Estimates, from a fitted model

Columns: ML-estimated band gap [electron volts]; ML-estimated heat of formation [eV/atom]; ML-estimated polycrystalline bulk modulus [GPa]
KBiSeO = 1.30 -1.1 39.4
cesium indium tin selenide (Cs₂In₆Sn₃Se₁₄) = 1.84 -0.71 22.3
indium gallium arsenide (In₀.₉₂Ga₀.₀₈As) = 0.48 -0.29 60
Rb₂PbBr₄.₈I₁.₂ = 2.06 -1.2 12.2
bismuth calcium selenide (Bi₁.₉₉Ca₀.₀₁Se₃) = 0.32 -0.30 40.4
AsPbS = 0.63 -0.32 42.2
Ba₁₄Na₃Al₄In₃Se₂₆ = 2.59 -1.8 37.3
osmium lead oxide (Os₂Pb₂O₇) = 0.18 -1.2 149
CaB₄O₇ = 9.85 -2.9 164
ytterbium zinc sulfide (Yb₂ZnS₄) = 2.57 -1.8 73
Cs₀.₇₅Rb₂.₂₅SbO₃ [P2₁3] = 3.56 -1.7 22.2
cesium calcium thulium chloride (CsCa₀.₉₉Tm₀.₀₁Cl₃) [Pm-3m] = 8.22 -2.7 25.7
Ge0.71Si0.29O2 = 5.85 -2.3 53
GaSbSe₀.₁₅ = 0.68 -0.26 57
sodium yttrium cadmium selenide (NaYCdSe₃) = 2.48 -1.5 38.9
silver indium bismuth oxide (AgIn₀.₉Bi₀.₁O₂) [I4₁/amd] = 2.82 -1.2 129